ML-r2SCAN+rVV10 gives O11H14Ag2I3NS2 (P-1) a slope of Eg versus pressure of -17 meV/GPa.

ML-r2SCAN predicts that Ca4PdO6 (P312) has a slope of Eg versus pressure of 9 meV/GPa.

ML-r2SCAN gives La2InAlO6 (P2_1/c) a slope of Eg versus pressure of 50 meV/GPa.

ML-r2SCAN gives BaCaGaGeN (P21/m) a slope of Eg versus pressure of -4 meV/GPa.